The ML-estimated volume per atom of Pu2SeO2 is usually quoted as 17.64 Å³.